Properties predicted by machine learning for possibly hypothetical materials

[ML-r2SCAN] Sr15Ca4Ga2Rh2 [I4/mmm]: ωp = 1.7 eV
[ML-r2SCAN] Ba3Al2Cu8Au15 [P4/mbm]: ωp = 4.1 eV
[ML-r2SCAN] MgCuAu3 [C2/c]: ωp = 7.2 eV
[ML-r2SCAN, from the Fermi surface] WMn2 [Pmn21]: average Drude plasma frequency = 1.8 eV
[ML-r2SCAN] Ti2AuZn2 [I4mm]: ωp = 3.4 eV
[ML-r2SCAN] PdPt [Pmmn]: ωp = 6.4 eV
[ML-r2SCAN] Sc6In3Ge5 [Cmcm]: ωp = 2.5 eV
[ML-r2SCAN] LiRhAl2 [Cmcm]: ωp = 6.0 eV
[ML-r2SCAN] Y4NiPt [P-31m]: ωp = 2.3 eV
[ML-r2SCAN] RhPt6Cu [Immm]: ωp = 5.2 eV
[ML-r2SCAN] BaNiTiS3 [Cmcm]: ωp = 0.6 eV
[ML-r2SCAN] Ag2Sn4Ru5Rh5 [P-3m1]: ωp = 3.7 eV
[ML-r2SCAN] Ni2CuZn5 [I4/mmm]: ωp = 7.0 eV
[ML-r2SCAN] ZrNi5 [F-43m]: ωp = 2.9 eV
[ML-r2SCAN] Y2RuIrZn [Imm2]: ωp = 3.8 eV
[ML-r2SCAN] CoPd12Cu3 [P4/mmm]: ωp = 5.3 eV